Source of all values: a machine-learned model estimating the named method's output, not calculations or measurements. Some random noise has been added.

[ML-predicted r2SCAN] The segregation energy (best interface site versus semiconductor bulk, negative values favour pile-up) for the ScGa3 (relaxed from COD 1523115)/Si(110) interface with P on a host lattice site (remark: an idealized interface) is -1.1 eV.
Density functional theory with ML-predicted r2SCAN puts the interfacial segregation energy (energy at the preferred interface site, taking the semiconductor interior as zero) for Mn at an interstitial site at the boundary between Ge(111) and a film of Mo3Si (remark: an idealized interface) at about -3.9 eV.
The value we adopt for the ML-predicted r2SCAN interfacial dopant segregation energy of a single S interstitial sitting between the Sb film and the Si(001) surface (remark: an idealized interface) is about -2.1 eV.
Checked the ML-predicted r2SCAN segregation energy (best interface site versus semiconductor bulk, negative values favour pile-up) for a single Ag interstitial at the plane of contact between amorphous Hf0.6Mg0.4O1.6 and Si(001) (remark: an idealized interface; a learned potential made the glass) and got -1.1 eV.
Within ML-predicted r2SCAN, the interfacial segregation energy for NbCrN on Si(001) with C occupying one Si site at the interface (remark: an idealized interface) comes to about -0.8 eV.
The ML-predicted r2SCAN result for the interface segregation energy (referenced to the dopant inside the semiconductor, negative if the best interface site attracts it) of Pt at an interstitial site sitting between the NiGe film and the Si(110) surface (remark: an idealized interface) is -1.7 eV.
As for the Zn (hcp)/Si(111) interface with S on the Si sublattice (remark: an idealized interface), the segregation energy (final minus initial energy as the dopant leaves the semiconductor interior for the best interface site) with ML-predicted r2SCAN comes out at about -2.26 eV.
ML-predicted r2SCAN | the V3Ge/Si(001) heterointerface hosting S occupying one Si site (remark: an idealized interface) | dopant segregation energy (best interface site relative to the semiconductor interior, negative if the interface is preferred) | about -2.1 eV
The segregation energy (final minus initial energy as the dopant leaves the semiconductor interior for the best interface site) that ML-predicted r2SCAN assigns to an interface between Hf5Si3 and Ge(001) containing vanadium at an interstitial site (remark: an idealized interface) is -3.1 eV.
Entry for substitutional Al on the Si site at the Ni3B/Si(110) interface (remark: an idealized interface): ML-predicted r2SCAN segregation energy (negative when the best interface site is more stable than a site inside the semiconductor) = about -1.7 eV.
The ML-predicted r2SCAN number for the best-site segregation energy of one Ge atom in place of a host Si atom at the interface between ErS and Si(111) (remark: an idealized interface) is -0.1 eV.
ML-predicted r2SCAN interface segregation energy (lowest-energy interface site minus semiconductor bulk site) for a single Bi atom replacing Ge where VGe2 meets Ge(110) (remark: an idealized interface): -1.1 eV.
Evaluating the segregation energy for an interstitial Au atom at the interface that Si(001) forms with TiNi2Ga (relaxed from COD 1522461) (remark: an idealized interface) with ML-predicted r2SCAN gives -1.61 eV.
Entry for Au at an interstitial site at the interface of CaGe2 on Si(111) (remark: an idealized interface): ML-predicted r2SCAN dopant segregation energy = -1.6 eV.
Turning to interstitial Mo in the interfacial region of Os (hcp)/SiGe(001) (remark: an idealized interface), the ML-predicted r2SCAN segregation energy per atom (most stable interface position minus a position inside the semiconductor) amounts to about -2.14 eV.
